Estimated by a model fitted to DFT

We ran ML-estimated HSE06 on the O vacancy immediately neighbouring P substituting for Hf in monoclinic HfO2 (remark: shallow levels aren't counted) and found that its transition level below conduction band (+3/+1) is 2.28 eV.
When Sr replacing a Ga atom paired with a N interstitial in alpha-GaN is calculated with ML-predicted HSE06 (remark: shallow levels aren't counted), the -1/-2 level below the conduction band minimum is 0.03 eV.